Estimates from a network trained on simulations for materials that may not exist (not first-principles results)

## Zr₃P₂S₂ [Cmmm], neutral vacancy on the Zr sublattice, Zr-rich conditions
ML-r2SCAN+rVV10 results
formation energy: 3.20 eV

## Ba₄Be₃S₇ [Fm3̄m], neutral vacancy on the S sublattice, S-rich conditions
ML-r²SCAN results
formation energy: 4.12 eV

## CsLuW₂O₈ [P3̄m1], neutral vacancy on the O sublattice, O-rich conditions
ML-r²SCAN results
formation energy: 5.53 eV

## Sc₄ZnC₂Sb [P6̄m2], neutral vacancy on the Sc sublattice, Sc-rich conditions
ML-r²SCAN results
formation energy: 3.57 eV

## ZrEuAu [Pnma], neutral vacancy on the Zr sublattice, Zr-rich conditions
ML-r²SCAN results
formation energy: 1.70 eV

## AgZn₂ScO₄ [I4̄2m], neutral vacancy on the O sublattice, O-rich conditions
ML-r²SCAN results
formation energy: 3.62 eV

## AsTeSe₃ [P6/mmm], neutral vacancy on the Se sublattice, Se-rich conditions
ML-r2SCAN+rVV10 results
formation energy: 0.08 eV

## CaPd₄Si₃ [P4/mmm], neutral vacancy on the Ca sublattice, Ca-rich conditions
ML-r²SCAN results
formation energy: 3.39 eV

## Hf₃IrNiCuInSnSb [P3m1], neutral vacancy on the Cu sublattice, Cu-rich conditions
ML-r²SCAN results
formation energy: 2.05 eV

## In₂GeTe₄ [C2/m], neutral vacancy on the Te sublattice, Te-rich conditions
ML-r²SCAN results
formation energy: 1.42 eV

## Ta₂ScPt₃ [Pmma], neutral vacancy on the Sc sublattice, Sc-rich conditions
ML-r²SCAN results
formation energy: 3.22 eV

## Ca₃Ga₃TaGe₂O₁₄ [P321], neutral vacancy on the Ge sublattice, Ge-rich conditions
ML-r²SCAN results
formation energy: 9.12 eV

## Sb5SiSe4 [I4/m], neutral Se vacancy, Se-rich
ML-r²SCAN results
formation energy: 0.95 eV

## Li₂MgAs₂ [P4/mbm], neutral vacancy on the Li sublattice, Li-rich conditions
ML-r2SCAN+rVV10 results
formation energy: 1.75 eV

## SrNiRhIn2 [P4/nmm], neutral In vacancy, In-rich
ML-r²SCAN results
formation energy: 1.86 eV

## Ir₃Zn₅ [P4̄n2], neutral vacancy on the Ir sublattice, Ir-rich conditions
ML-r²SCAN results
formation energy: 0.49 eV